Machine-learning estimates, not calculations

We ran ML-predicted r2SCAN+rVV10 on Fm-3m SrCl2(111) on R-3m YOF(0001) and found that its interface separation energy is 0.31 J/m².

When Na2Te (111) covered by HfSiS (001) is calculated with ML-predicted r2SCAN+rVV10 (remark: this method failed a lab check: work of separation), the interface separation energy is 0.25 J/m².

We ran ML-predicted r2SCAN+rVV10 on AlInAs2 (001) [zincblende (100)] covered by LaCuO2 (01-12) and found that its interface separation energy is 0.9 J/m².

We ran ML-predicted r2SCAN+rVV10 on Mo3Si (100) covered by Fe3Si (111) and found that its interface separation energy is 4.74 J/m².

We ran ML-predicted r2SCAN+rVV10 on Te2O5 (100) covered by W2C (010) (remark: this method failed a lab check: work of separation) and found that its interface separation energy is 4.14 J/m².

When Ta2B (101) covered by SiTe2 (0001) is calculated with ML-predicted r2SCAN+rVV10, the interface separation energy is 2.88 J/m².

When Ag (111) covered by RuO2 (101) is calculated with ML-predicted r2SCAN+rVV10, the interface separation energy is 1.21 J/m².

We ran ML-predicted r2SCAN+rVV10 on Ce(111) on RuB2(210) (ruthenium diboride structure) (remark: this method has passed no lab check, and failed one on pairs that react) and found that its work of interfacial separation per unit area is 3.69 J/m².

We ran ML-predicted r2SCAN+rVV10 on R-3m Bi(01-12) on P-3m1 ZrS2(0001) (remark: this method failed a lab check: work of separation) and found that its interface separation energy is 0.33 J/m².

When P42/mnm MoO2(101) on F-43m YNiSb(110) is calculated with ML-predicted r2SCAN+rVV10 (remark: this method failed a lab check: work of separation), the interface separation energy is 2.24 J/m².

When Fm-3m Fe3Al(111) on Pnma Pt2Ge3(100) is calculated with ML-predicted r2SCAN+rVV10, the interface separation energy is 3.8 J/m².

We ran ML-predicted r2SCAN+rVV10 on K2Pt (111) covered by HfIr3 (100) (remark: this method failed a lab check: work of separation) and found that its interface separation energy is 1.67 J/m².

We ran ML-predicted r2SCAN+rVV10 on β-W (100) covered by Ni3Ge (100) and found that its interface separation energy is 6.44 J/m².

When the interface between Sr (111) and ThO2 (110) is calculated with ML-predicted r2SCAN+rVV10 (remark: this method failed a lab check: a work of adhesion's change between two substrates), the work of interfacial separation per unit area is 0.9 J/m².

When Pm-3m SrHg(110) on I4/mmm Bi2O2Se(103) is calculated with ML-predicted r2SCAN+rVV10 (remark: this method failed a lab check: work of separation), the interface separation energy is 1.41 J/m².

When Ni3B (011) covered by NbAs (103) is calculated with ML-predicted r2SCAN+rVV10, the interface separation energy is 3.05 J/m².

When ScAlN2 (100) [wurtzite (11-20)] covered by Be (10-10) is calculated with ML-predicted r2SCAN+rVV10 (remark: this method failed a lab check: work of separation), the interface separation energy is 2.03 J/m².

We ran ML-predicted r2SCAN+rVV10 on BiGaO3 (100) covered by Cu (100) (remark: this method failed a lab check: work of separation) and found that its interface separation energy is 1.26 J/m².

We ran ML-predicted r2SCAN+rVV10 on NaH (100) covered by Au (110) (remark: this method failed a lab check: work of separation) and found that its interface separation energy is 1.14 J/m².

We ran ML-predicted r2SCAN+rVV10 on Lu (0001) covered by Ti3Al (10-10) and found that its interface separation energy is 3.18 J/m².

We ran ML-predicted r2SCAN+rVV10 on CuCl (111)A covered by WC (11-20) (remark: this method failed a lab check: work of separation) and found that its interface separation energy is 1.1 J/m².

We ran ML-predicted r2SCAN+rVV10 on AgAlS2 (101) covered by ScAl3 (100) (remark: this method failed a lab check: work of separation) and found that its interface separation energy is 1.55 J/m².

We ran ML-predicted r2SCAN+rVV10 on ZrGeO4 (112) covered by Ag3PS4 (100) and found that its interface separation energy is 0.78 J/m².

We ran ML-predicted r2SCAN+rVV10 on I4/mcm Pt3Ge(101) on Fm-3m ErAs(100) and found that its interface separation energy is 2.24 J/m².

We ran ML-predicted r2SCAN+rVV10 on P-3m1 TiTe2(0001) on Pnma Ca3SiO(100) (remark: this method failed a lab check: work of separation) and found that its interface separation energy is 1.09 J/m².

We ran ML-predicted r2SCAN+rVV10 on I41/a BaMoO4(112) on I41/a SrZnF4(001) and found that its interface separation energy is 0.83 J/m².

We ran ML-predicted r2SCAN+rVV10 on the interface between Ir (111) and Ta-terminated tungsten carbide-type TaN (10−11) (remark: this method has passed no lab check, and failed one on pairs that react) and found that its work of interfacial separation per unit area is 5.17 J/m².

When P63/mmc Ru(10-11) on Cmc21 Ca3Ti2O7(110) is calculated with ML-predicted r2SCAN+rVV10 (remark: this method failed a lab check: work of separation), the interface separation energy is 1.39 J/m².

When HgCdTe2 (112) [zincblende (110)] covered by α-W (110) is calculated with ML-predicted r2SCAN+rVV10 (remark: this method failed a lab check: work of separation), the interface separation energy is 2.11 J/m².

When Mo2C (010) covered by Ti6O (10-10) is calculated with ML-predicted r2SCAN+rVV10, the interface separation energy is 6.34 J/m².

When Ta2C (0001) covered by V (110) is calculated with ML-predicted r2SCAN+rVV10, the interface separation energy is 5.6 J/m².

When Sr3Ti2O7 (001) covered by MgAl2Se4 (0001) is calculated with ML-predicted r2SCAN+rVV10, the interface separation energy is 0.28 J/m².